Learned estimates of DFT results for possibly hypothetical materials (not simulated directly):

We ran ML-hybrid DFT (HSE06) on Sr$_{2}$Pd$_{3}$Ag$_{4}$ (#69) and found that its predicted band gap is 0.00 eV.
When trigonal Te(10$\bar{1}$0) on an apatite Ca$_{5}$P$_{3}$O$_{12}$F(0001) substrate is calculated with ML-r2SCAN+rVV10 with HSE06 band edges, the E$_{v}$(Te) - E$_{v}$(Ca$_{5}$P$_{3}$O$_{12}$F) is 2.81 eV.